HgZn2Be2S5 in P2/c, P on S's site by an ML model of the study of a defect (r2SCAN+rVV10, against HSE06's band edges) (remark: further charges may be stable) => defect's formation energy in mid-gap, under the growth that favours it 1.21 eV
Bi2Se2S in Pnma, No. 62, substitutional bromine on the selenium site (Br_Se), growth conditions giving the lowest defect formation energy by ML-r2SCAN+rVV10 with HSE06 band edges (remark: further charges may be stable) => formation energy with Fermi level in mid gap -0.25 eV
SrAg2Se2 in I4_1/amd, No. 141, missing selenium atom (V_Se), growth conditions giving the lowest defect formation energy by ML-r2SCAN+rVV10 with HSE06 band edges (remark: further charges may be stable) => formation energy with Fermi level in mid gap 2.06 eV
ScB5GaAl5TeO17 in P1, No. 1, substitutional rhenium on the aluminum site (Re_Al) by an ML model of the study of a defect (r2SCAN, against HSE06's band edges) (remark: further charges may be stable) => defect's formation energy in mid-gap, under the growth that favours it 3.24 eV
BaP3 in C2/m, No. 12, substitutional selenium on the phosphorus site (Se_P), growth conditions giving the lowest defect formation energy by ML-r2SCAN+rVV10 with HSE06 band edges (remark: further charges may be stable) => formation energy with Fermi level in mid gap 1.51 eV
Ag2ScBS4 in I-4, Zn on Sc's site, in the growth that favours it most by ML-r2SCAN with HSE06 band edges (remark: further charges may be stable) => formation energy with Fermi level in mid gap -0.10 eV
MoO3 in Pna21, interstitial H, in the growth that favours it most by ML-r2SCAN with HSE06 band edges (remark: further charges may be stable) => formation energy with Fermi level in mid gap -0.73 eV
AgNiSbS3 in P2_12_12_1, No. 19, substitutional sodium on the silver site (Na_Ag), growth conditions giving the lowest defect formation energy by ML-r2SCAN with HSE06 band edges (remark: further charges may be stable) => formation energy with Fermi level in mid gap 0.32 eV
lithium metagermanate in Cmc2_1, No. 36, substitutional iridium on the germanium site (Ir_Ge), growth conditions giving the lowest defect formation energy by ML-r2SCAN with HSE06 band edges (remark: further charges may be stable) => formation energy with Fermi level in mid gap 2.27 eV
dibismuth trimolybdenum dodecaoxide in P2_1/c, No. 14, hydrogen interstitial (H_i), growth conditions giving the lowest defect formation energy by ML-r2SCAN with HSE06 band edges (remark: further charges may be stable) => formation energy with Fermi level in mid gap -0.12 eV
Be2Sn2AsP3 in C2, P on As's site, in the growth that favours it most by ML-r2SCAN with HSE06 band edges (remark: further charges may be stable) => formation energy with Fermi level in mid gap -0.01 eV
Zn3WO5 in P1, No. 1, missing oxygen atom (V_O), growth conditions giving the lowest defect formation energy by ML-r2SCAN with HSE06 band edges (remark: further charges may be stable) => formation energy with Fermi level in mid gap 1.72 eV
KTaSi3O9 in P-6c2, No. 188, missing oxygen atom (V_O), growth conditions giving the lowest defect formation energy by ML-r2SCAN with HSE06 band edges (remark: further charges may be stable) => formation energy with Fermi level in mid gap 0.99 eV
AlTeAt in Pnma, No. 62, substitutional beryllium on the aluminum site (Be_Al) by an ML model of the study of a defect (r2SCAN+rVV10, against HSE06's band edges, with one trapped carrier's self-interaction removed) (remark: further charges may be stable) => defect's formation energy in mid-gap, under the growth that favours it 0.23 eV
ZrSeS in P6_3mc, No. 186, substitutional nitrogen on the sulfur site (N_S), growth conditions giving the lowest defect formation energy by ML-r2SCAN+rVV10 with HSE06 band edges (remark: further charges may be stable) => formation energy with Fermi level in mid gap 0.92 eV
wurtzite-kesterite Ag2ZnSiS4, substitutional aluminum on the silicon site (Al_Si), growth conditions giving the lowest defect formation energy by ML-r2SCAN with HSE06 band edges (remark: further charges may be stable) => formation energy with Fermi level in mid gap -0.01 eV
CoSiN2 in P-1, No. 2, silicon on the cobalt site (Si_Co), growth conditions giving the lowest defect formation energy by ML-r2SCAN with HSE06 band edges (remark: further charges may be stable) => formation energy with Fermi level in mid gap 2.83 eV
Al2Se3 in Cc, Al on Se's site, in the growth that favours it most by ML-r2SCAN with HSE06 band edges (remark: further charges may be stable) => formation energy with Fermi level in mid gap 2.96 eV
La3InS6 in Cmc21, In on S's site, in the growth that favours it most by ML-r2SCAN with HSE06 band edges (remark: further charges may be stable) => formation energy with Fermi level in mid gap 2.64 eV
SrCuSeF in P4/nmm, No. 129, substitutional magnesium on the copper site (Mg_Cu), growth conditions giving the lowest defect formation energy by ML-r2SCAN with HSE06 band edges (remark: further charges may be stable) => formation energy with Fermi level in mid gap 1.95 eV
Y11Al20VO48 in F222, No. 22, missing oxygen atom (Va_O), growth conditions giving the lowest defect formation energy by ML-r2SCAN with HSE06 band edges (remark: further charges may be stable) => formation energy with Fermi level in mid gap 1.35 eV
Cs4AgI3 in Im-3m, No. 229, hydrogen interstitial (H_i) by an ML model of the study of a defect (r2SCAN+rVV10, against HSE06's band edges) (remark: further charges may be stable) => defect's formation energy in mid-gap, under the growth that favours it 1.45 eV
aluminium phosphide in F-43m, No. 216, hydrogen interstitial (H_i) by an ML model of the study of a defect (r2SCAN, against HSE06's band edges) (remark: further charges may be stable) => defect's formation energy in mid-gap, under the growth that favours it 1.94 eV
ThCuPSe in P3m1, No. 156, substitutional arsenic on the selenium site (As_Se) by an ML model of the study of a defect (r2SCAN+rVV10, against HSE06's band edges) (remark: further charges may be stable) => defect's formation energy in mid-gap, under the growth that favours it 0.79 eV
TiO2 in I41/amd, interstitial Cu by an ML model of the study of a defect (r2SCAN, against HSE06's band edges) (remark: further charges may be stable) => defect's formation energy in mid-gap, under the growth that favours it -0.37 eV
orthorhombic Mg$_{2}$PN$_{3}$ in Cmc2$_{1}$, substitutional Sm on the Mg site, in the growth environment that most promotes this defect by ML-r2SCAN with HSE06 band edges (remark: further charges may be stable) => formation energy with Fermi level in mid gap 2.02 eV
Sr2Zr3O8 in C2/m, No. 12, substitutional niobium on the zirconium site (Nb_Zr), growth conditions giving the lowest defect formation energy by ML-r2SCAN with HSE06 band edges (remark: further charges may be stable) => formation energy with Fermi level in mid gap -0.49 eV
Li2EuSiS4 in I-42m, Br on S's site, in the growth that favours it most by ML-r2SCAN with HSE06 band edges (remark: further charges may be stable) => formation energy with Fermi level in mid gap 1.42 eV
LiCoZrS3 in Cmcm, No. 63, missing cobalt atom (V_Co), growth conditions giving the lowest defect formation energy by ML-r2SCAN with HSE06 band edges (remark: further charges may be stable) => formation energy with Fermi level in mid gap 0.35 eV
Cs2Cd3TeS3 in Pna2_1, No. 33, substitutional nickel on the cadmium site (Ni_Cd) by an ML model of the study of a defect (r2SCAN+rVV10, against HSE06's band edges, with one trapped carrier's self-interaction removed) (remark: further charges may be stable) => defect's formation energy in mid-gap, under the growth that favours it 0.68 eV
Nd10S19 in P42/n, Cl on S's site, in the growth that favours it most by ML-r2SCAN with HSE06 band edges (remark: further charges may be stable) => formation energy with Fermi level in mid gap 0.23 eV
SnGe2Si in I-42d, No. 122, substitutional aluminum on the germanium site (Al_Ge) by an ML model of the study of a defect (r2SCAN, against HSE06's band edges) (remark: further charges may be stable) => defect's formation energy in mid-gap, under the growth that favours it 0.16 eV